Estimated by a model fitted to DFT

Q: What does surrogate r2SCAN+rVV10 give for Cmcm NbB(010) on P42/mnm ZnF2(100) (remark: this method failed a lab check: work of separation)?
A: The interfacial work of separation is 2.49 J/m².

Q: What does surrogate r2SCAN+rVV10 give for a hexagonal La(0001)/Sc₂S₃(001) junction (remark: this method failed a lab check: work of separation)?
A: The interfacial work of separation is 1.93 J/m².

Task: estimate the surrogate r2SCAN+rVV10 result for Pd(001) on ZrC(110) (rock salt structure) (remark: this method has passed no lab check, and failed one on pairs that react).
Answer: interfacial work of separation 4.26 J/m²

Q: What does surrogate r2SCAN+rVV10 give for a Rh(111)/CaPtO₃(010) junction (remark: this method failed a lab check: work of separation)?
A: The interfacial work of separation is 1.43 J/m².

Task: estimate the surrogate r2SCAN+rVV10 result for a CsF(100)/SrN₆(001) junction.
Answer: interfacial work of separation 0.27 J/m²

Q: What does surrogate r2SCAN+rVV10 give for a Ta₂C(101̄0)/Mo₃Te₄(101̄1) junction?
A: The interfacial work of separation is 2.49 J/m².

Task: estimate the surrogate r2SCAN+rVV10 result for a LaMg₂(111)/YB₁₂(111) junction.
Answer: interfacial work of separation 4.52 J/m²

Task: estimate the surrogate r2SCAN+rVV10 result for Pnma Co2Si(100) on Pm-3m Ca3BiN(110) (remark: this method failed a lab check: work of separation).
Answer: interfacial work of separation 1.77 J/m²

Q: What does surrogate r2SCAN+rVV10 give for Pm-3m Cu3Au(100) on I222 Ag2BaSnSe4(001) (remark: this method failed a lab check: work of separation)?
A: The interfacial work of separation is 1.56 J/m².

Q: What does surrogate r2SCAN+rVV10 give for Im-3m Nb(100) on P213 RhSi(111)?
A: The interfacial work of separation is 4.71 J/m².

Q: What does surrogate r2SCAN+rVV10 give for Fm-3m Rh2P(100) on P63/mmc NbSe2(0001)?
A: The interfacial work of separation is 2.16 J/m².

Task: estimate the surrogate r2SCAN+rVV10 result for Fm-3m PbSe(110) on I-42d AgGaTe2(101).
Answer: interfacial work of separation 0.47 J/m²

Task: estimate the surrogate r2SCAN+rVV10 result for P6/mmm LaCu2(0001) on Im-3m W(100).
Answer: interfacial work of separation 4.33 J/m²

Q: What does surrogate r2SCAN+rVV10 give for a Ti(101̄0)/BaHI(001) junction (remark: this method failed a lab check: work of separation)?
A: The interfacial work of separation is 0.84 J/m².

Q: What does surrogate r2SCAN+rVV10 give for P4/mmm TaRu(110) on Fm-3m MgS(100) (remark: this method failed a lab check: work of separation)?
A: The interfacial work of separation is 1.64 J/m².

Q: What does surrogate r2SCAN+rVV10 give for an YB₂(101̄0)/K₃P(101̄0) junction (remark: this method failed a lab check: work of separation)?
A: The interfacial work of separation is 0.96 J/m².

Q: What does surrogate r2SCAN+rVV10 give for a Hf₂Te(001)/BiOF(001) junction (remark: this method failed a lab check: work of separation)?
A: The interfacial work of separation is 0.88 J/m².

Q: What does surrogate r2SCAN+rVV10 give for a PtTe₂(0001)/ScRh₃(111) junction?
A: The interfacial work of separation is 2.04 J/m².

Q: What does surrogate r2SCAN+rVV10 give for I4/m Nb5Se4(110) on P4/mbm Nb3Si2(100)?
A: The interfacial work of separation is 2.8 J/m².

Task: estimate the surrogate r2SCAN+rVV10 result for the interface between Be(0001) and Al₂O₃(100) (β-gallia structure) (remark: this method failed a lab check: a work of adhesion's change between two substrates).
Answer: interfacial work of separation 0.4 J/m²

Q: What does surrogate r2SCAN+rVV10 give for a Ti₂O(011̄1)/NiS(112̄0) junction?
A: The interfacial work of separation is 2.91 J/m².

Task: estimate the surrogate r2SCAN+rVV10 result for Cmc21 Sr2Nb2O7(010) on Fm-3m CaO(100).
Answer: interfacial work of separation 0.71 J/m²

Task: estimate the surrogate r2SCAN+rVV10 result for Pnma BaCO3(100) on P212121 BaSiO3(001).
Answer: interfacial work of separation 0.7 J/m²

Q: What does surrogate r2SCAN+rVV10 give for a Ni(100)/GeS(100) junction (remark: this method failed a lab check: work of separation)?
A: The interfacial work of separation is 1.94 J/m².

Q: What does surrogate r2SCAN+rVV10 give for F-43m ZnTe(111)A on P63/mmc BaAgP(0001)?
A: The interfacial work of separation is 0.52 J/m².

Q: What does surrogate r2SCAN+rVV10 give for Pm-3m SmRh(111) on Im-3m Fe(110)?
A: The interfacial work of separation is 3.4 J/m².

Q: What does surrogate r2SCAN+rVV10 give for a Ta₆S(101̄)/TiAl₃(112) junction?
A: The interfacial work of separation is 3.21 J/m².

Q: What does surrogate r2SCAN+rVV10 give for a WN(101̄2)/Li₂PdO₂(001) junction (remark: this method failed a lab check: work of separation)?
A: The interfacial work of separation is 1.74 J/m².

Task: estimate the surrogate r2SCAN+rVV10 result for a Ti₂GaC(0001)/PrHg(110) junction.
Answer: interfacial work of separation 2.73 J/m²

Q: What does surrogate r2SCAN+rVV10 give for a ZrW₂(100)/Pd₂Si(101̄0) junction?
A: The interfacial work of separation is 4.52 J/m².

Task: estimate the surrogate r2SCAN+rVV10 result for a hexagonal BN(0001)/AgScSe₂(101̄0) junction.
Answer: interfacial work of separation 0.26 J/m²

Q: What does surrogate r2SCAN+rVV10 give for a Mo₂C(010)/NaInSe₂(101̄4) junction (remark: this method failed a lab check: work of separation)?
A: The interfacial work of separation is 1.81 J/m².